Estimated by a model fitted to DFT

When monoclinic TaS<sub>3</sub>(10-1)/tetragonal TiAl(001) is calculated with estimated r2SCAN+rVV10, the ideal work of separation (W<sub>sep</sub>) is 3.48 J/m2. We ran estimated r2SCAN+rVV10 on cubic ScS(100)/tetragonal MoO<sub>2</sub>(100) and found that its ideal work of separation (W<sub>sep</sub>) is 1.88 J/m2. We ran estimated r2SCAN+rVV10 on rhombohedral Mo<sub>3</sub>Te<sub>4</sub>(11-20)/orthorhombic FeAl<sub>6</sub>(111) and found that its ideal work of separation (W<sub>sep</sub>) is 0.84 J/m2. When orthorhombic K<sub>2</sub>SO<sub>4</sub>(001)/orthorhombic NaMgF<sub>3</sub>(001) is calculated with estimated r2SCAN+rVV10, the ideal work of separation (W<sub>sep</sub>) is 0.32 J/m2. When orthorhombic Ru<sub>5</sub>Si<sub>3</sub>(010)/orthorhombic Sr<sub>2</sub>PdO<sub>3</sub>(001) is calculated with estimated r2SCAN+rVV10 (remark: this method failed a lab check: work of separation), the ideal work of separation (W<sub>sep</sub>) is 1.82 J/m2. We ran estimated r2SCAN+rVV10 on cubic YP(100)/orthorhombic Mo<sub>2</sub>C(101) and found that its ideal work of separation (W<sub>sep</sub>) is 2.23 J/m2. When tetragonal Sn(110)/tetragonal LaOCl(001) is calculated with estimated r2SCAN+rVV10 (remark: this method failed a lab check: work of separation), the ideal work of separation (W<sub>sep</sub>) is 0.35 J/m2. When P6/mmm LaGa2(10-12) on Pnma LaYO3(100) is calculated with estimated r2SCAN+rVV10 (remark: this method failed a lab check: work of separation), the ideal work of separation (W<sub>sep</sub>) is 1.16 J/m2. We ran estimated r2SCAN+rVV10 on hexagonal LiPd(10-11)/cubic TaIr<sub>3</sub>(111) and found that its ideal work of separation (W<sub>sep</sub>) is 3.65 J/m2. When rhombohedral Bi(0001)/cubic FeCo(110) is calculated with estimated r2SCAN+rVV10, the ideal work of separation (W<sub>sep</sub>) is 1.41 J/m2. We ran estimated r2SCAN+rVV10 on orthorhombic TiB(101)/tetragonal NbPd<sub>3</sub>(001) and found that its ideal work of separation (W<sub>sep</sub>) is 4.91 J/m2. When cubic Ta(100)/cubic LiAlGe(110) is calculated with estimated r2SCAN+rVV10 (remark: this method failed a lab check: work of separation), the ideal work of separation (W<sub>sep</sub>) is 3.01 J/m2. When hexagonal MoN(10-10)/cubic NdCd(110) is calculated with estimated r2SCAN+rVV10, the ideal work of separation (W<sub>sep</sub>) is 3 J/m2. When hexagonal SrAgP(0001)/trigonal BaMg<sub>2</sub>P<sub>2</sub>(0001) is calculated with estimated r2SCAN+rVV10, the ideal work of separation (W<sub>sep</sub>) is 1.42 J/m2. When orthorhombic Pd<sub>7</sub>Se<sub>4</sub>(100)/orthorhombic Ta<sub>3</sub>N<sub>5</sub>(110) is calculated with estimated r2SCAN+rVV10 (remark: this method failed a lab check: work of separation), the ideal work of separation (W<sub>sep</sub>) is 1.49 J/m2. When cubic Rh<sub>2</sub>P(111)/cubic NdHg(110) is calculated with estimated r2SCAN+rVV10, the ideal work of separation (W<sub>sep</sub>) is 2.62 J/m2. When cubic NaCl(100)/tetragonal Ba<sub>2</sub>CaWO<sub>6</sub>(110) is calculated with estimated r2SCAN+rVV10, the ideal work of separation (W<sub>sep</sub>) is 0.49 J/m2. We ran estimated r2SCAN+rVV10 on cubic Ti<sub>3</sub>AlN(100)/orthorhombic BaBr<sub>2</sub>(001) (remark: this method failed a lab check: work of separation) and found that its ideal work of separation (W<sub>sep</sub>) is 0.74 J/m2. We ran estimated r2SCAN+rVV10 on Pt(111) on PbF2(110) (fluorite structure) (remark: this method failed a lab check: a work of adhesion's change between two substrates) and found that its separation work is 0.68 J/m2. When hexagonal Ti<sub>2</sub>GaC(0001)/monoclinic SrAl<sub>4</sub>O<sub>7</sub>(100) is calculated with estimated r2SCAN+rVV10 (remark: this method failed a lab check: work of separation), the ideal work of separation (W<sub>sep</sub>) is 2.19 J/m2. When Fm-3m Cu(110) on P-62m Pd2Si(11-21) is calculated with estimated r2SCAN+rVV10, the ideal work of separation (W<sub>sep</sub>) is 2.93 J/m2. We ran estimated r2SCAN+rVV10 on Fm-3m Pd(111) on R-3c Fe2O3(01-12) (remark: this method failed a lab check: work of separation) and found that its ideal work of separation (W<sub>sep</sub>) is 1.8 J/m2. When cubic BAs(110)/tetragonal TlInTe<sub>2</sub>(100) is calculated with estimated r2SCAN+rVV10, the ideal work of separation (W<sub>sep</sub>) is 0.4 J/m2. When tetragonal Sn(100)/hexagonal AuSn(10-11) is calculated with estimated r2SCAN+rVV10, the ideal work of separation (W<sub>sep</sub>) is 1.27 J/m2.